Task: estimate the ML-r²SCAN+rVV10 result for the Ir(001)/SrMoO3(110) interface (remark: this method failed a lab check).
Answer: work of separation (WoS) 2.75 J m⁻²

Q: What does ML-r²SCAN+rVV10 give for the Cd(0001)/LaOBr(001) interface (remark: this method failed a lab check)?
A: The work of separation (WoS) is 0.27 J m⁻².

Task: estimate the ML-r²SCAN+rVV10 result for the Zr(0001)/β-gallia-structured Al2O3(100) interface (remark: this method failed a lab check).
Answer: work of separation (WoS) 1.07 J m⁻²

Task: estimate the ML-r²SCAN+rVV10 result for the Pt(001)/MoN(10−10) interface (remark: this method failed a lab check).
Answer: work of separation (WoS) 3.27 J m⁻²